Values estimated by a neural network for materials that may not exist:

film of Ag (111) on γ-LiAlO2-structured LiAlO₂ (100) | ML-r2SCAN+rVV10 with HSE06 band edges | E_c − E_F at the interface: 2.54 eV
film of Zn (0001) on Pb-terminated tetragonal perovskite-structured PbTiO₃ (100) | ML-r2SCAN+rVV10 with HSE06 band edges | E_c − E_F at the interface: 1.26 eV
film of V (110) on Zr-terminated orthorhombic perovskite-structured SrZrO₃ (101) | ML-r2SCAN+rVV10 with HSE06 band edges | E_c − E_F at the interface: 1.25 eV
Ta(110) on La2O3(0001) (A-type sesquioxide structure) | ML-r2SCAN+rVV10 with HSE06 band edges | E_c − E_F at the interface: 1.10 eV
film of Cu (001) on thortveitite-structured Y₂Si₂O₇ (111) | ML-r2SCAN+rVV10 with HSE06 band edges | E_c − E_F at the interface: 2.36 eV
Cu3Au(111) on LiYF4(112) (scheelite structure) | ML-r2SCAN+rVV10 with HSE06 band edges | E_c − E_F at the interface: 4.36 eV
film of V (110) on zinc blende-structured BAs (110) | ML-r2SCAN+rVV10 with HSE06 band edges | E_c − E_F at the interface: 1.33 eV
film of Al (001) on monazite-structured LaPO₄ (001) | ML-r2SCAN+rVV10 with HSE06 band edges | E_c − E_F at the interface: 2.59 eV
film of Zr (0001) on SiC (112̄0) (4H type) | ML-r2SCAN+rVV10 with HSE06 band edges | E_c − E_F at the interface: 1.35 eV
film of Ir (001) on β-YF3-structured YF₃ (111) | ML-r2SCAN+rVV10 with HSE06 band edges | E_c − E_F at the interface: 4.84 eV
film of Sb (0001) on Ti-terminated orthorhombic perovskite-structured CaTiO₃ (010) | ML-r2SCAN+rVV10 with HSE06 band edges | E_c − E_F at the interface: 1.04 eV
film of Cd (0001) on cubic perovskite-structured KTaO₃ (110) | ML-r2SCAN+rVV10 with HSE06 band edges | E_c − E_F at the interface: -0.53 eV